Surrogate-model predictions

Mo₂N(001)/TiAlN₂(001) [rock salt (100)] interface
functional: ML-estimated r²SCAN+rVV10
work of separation W_sep: 4.35 J/m2

YbHg(110)/Cu(110) interface
functional: ML-estimated r²SCAN+rVV10
work of separation W_sep: 2.75 J/m2